Values estimated by a neural network for possibly hypothetical materials

Q: What does ML-r2SCAN with hybrid band edges give for the amorphous Sr$_{0.7}$Si$_{0.3}$O$_{1.3}$/4H-SiC interface (remark: a learned potential made the glass; this method failed a lab check)?
A: The conduction band offset E$_c$(Sr$_{0.7}$Si$_{0.3}$O$_{1.3}$) − E$_c$(4H-SiC) is 0.56 eV.

Q: What does ML-r2SCAN+rVV10 give for 1L MoSi$_2$N$_4$/IrO$_2$ (110)?
A: The W$_{ad}$ (unrelaxed) is 0.51 J m-2.

Task: estimate the ML-r2SCAN+U result for the (010) facet of triclinic SrBa$_2$(PO$_4$)$_2$ (P$\bar{1}$, #2) (from the bulk band edges).
Answer: IP 5.56 eV

Task: estimate the ML-r2SCAN+rVV10 result for Tm3Sn5S11 (P-1) (remark: without LO-TO splitting).
Answer: ω$_{max}$(Γ) 325 cm-1

Task: estimate the ML-HSE06 with spin–orbit coupling result for the interface of In$_{0.4375}$Al$_{0.5625}$As$_{0.25}$P$_{0.75}$ with Ga$_{0.625}$In$_{0.375}$P, strained to GaAs (001) (remark: this method failed a lab check).
Answer: conduction band offset E$_c$(In$_{0.375}$Ga$_{0.625}$P) − E$_c$(In$_{0.4375}$Al$_{0.5625}$As$_{0.25}$P$_{0.75}$) 0.05 eV

Task: estimate the ML-r2SCAN+rVV10 result for 1L PbI$_2$/In (101).
Answer: W$_{ad}$ (unrelaxed) 0.26 J m-2

Q: What does ML-r2SCAN+rVV10 with HSE06 band edges give for the interface between V (110) and rock salt-structured KBr (001)?
A: The Schottky barrier height for electrons is 1.10 eV.

Q: What does ML-r2SCAN give for the (10$\bar{2}$) facet of monoclinic TiMoSi$_2$ (P2$_1$/m, #11)?
A: The WF is 4.30 eV.

Q: What does ML-r2SCAN give for orthorhombic Sr$_3$Al$_2$O$_5$Cl$_2$ (P2$_1$2$_1$2$_1$, #19)?
A: The effective mass (holes) is 15.0 m_0.

Task: estimate the ML-r2SCAN+rVV10 with HSE06 band edges result for MoSi$_2$ (110) on a B (10$\bar{1}$1) substrate (remark: this method failed a lab check).
Answer: Schottky barrier height for electrons 1.50 eV

Task: estimate the ML-r2SCAN result for cubic CrAu (F$\bar{4}$3m, #216).
Answer: rigidity modulus 27.0 GPa

Q: What does ML-r2SCAN+rVV10 with HSE06 band edges give for CaWO$_4$ (001) on top of Si$_3$Ge (112) [diamond structure (110)], coincidence cell 3?
A: The valence band offset E$_v$(CaWO$_4$) − E$_v$(Si$_3$Ge) is -4.53 eV.

Q: What does ML-HSE06 give for Sc3Se (P-3)?
A: The predicted E$_{gap}$ is 0.00 eV.

Q: What does ML-r2SCAN give for rhombohedral Sc$_8$CN$_4$ (R$\bar{3}$m, #166)?
A: The bulk modulus B is 123 GPa.

Task: estimate the ML-r2SCAN result for RbZr2S3 (P-3m1).
Answer: bulk modulus B 74 GPa

Q: What does ML-r2SCAN+rVV10 give for BL FeCl(OH)$_2$ (SG #62) (remark: this method failed a lab check)?
A: The separation energy per unit area is 0.590 J m-2.

Q: What does ML-r2SCAN give for VPd2 on Ga2AsSb(001)?
A: The interfacial energy is 0.11 J m-2.

Q: What does ML-r2SCAN give for a NiB/F-terminated diamond (111) stack?
A: The interfacial energy is -3.66 J m-2.

Task: estimate the ML-r2SCAN result for orthorhombic Ca$_4$Pd$_3$Si (Pmm2, #25).
Answer: predicted E$_{gap}$ 0.00 eV

Task: estimate the ML-HSE06 result for the (001) surface of Th2As2Te (I4/mmm) (from the bulk band edges).
Answer: IP 5.37 eV

Q: What does ML-r2SCAN+rVV10 give for Au (110) covered by rhombohedral LaAlO$_3$ (10$\bar{1}$4) (remark: this method failed a lab check)?
A: The work of separation per unit area is 1.07 J m-2.

Q: What does ML-r2SCAN give for the (100) facet of orthorhombic NaSrCdCrO$_4$F (Fmmm, #69)?
A: The IP is 4.06 eV.

Q: What does ML-RPBE give for the (10-11) surface of Sm2PtAs (P63/mmc)?
A: The nitrogen adsorption energy calculated with the RPBE functional is -0.57 eV.

Task: estimate the ML-r2SCAN result for the (10$\bar{1}$4) facet of rhombohedral Sc$_3$Hf$_2$N$_4$ (R$\bar{3}$m, #166).
Answer: surface energy per unit area 1.63 J m-2